Machine-learning estimates, not calculations

Bi(0001) deposited on Ti-terminated 312 MAX-type Ti3AlC2(0001) by ML-predicted r2SCAN+rVV10 (remark: this method has passed no lab check, and failed one on pairs that react) => W_sep 2.2 J/m2
film of pyrochlore Bi2Ru2O7(111) on trigonal PtSe2(0001) by ML-predicted r2SCAN+rVV10 => W_sep 0.9 J/m2
film of B2 TiRe(110) on rhombohedral B6As(10-11) by ML-predicted r2SCAN+rVV10 (remark: this method failed a lab check: work of separation) => W_sep 5 J/m2
film of orthorhombic V3B4(110) on hexagonal CdS(10-10) by ML-predicted r2SCAN+rVV10 (remark: this method failed a lab check: work of separation) => W_sep 1.4 J/m2
film of hexagonal Tm(10-11) on monoclinic TaTe2(20-1) by ML-predicted r2SCAN+rVV10 => W_sep 2.2 J/m2
film of WC-type ZrTe(10-10) on pyrochlore Bi2Ru2O7(111) by ML-predicted r2SCAN+rVV10 => W_sep 0.6 J/m2
film of tetragonal AgIn5Se8(001) on monoclinic Ga2O3(100) by ML-predicted r2SCAN+rVV10 => W_sep 0.3 J/m2
film of cubic BN(100) on scheelite-type CaZnF4(001) by ML-predicted r2SCAN+rVV10 => W_sep 2.6 J/m2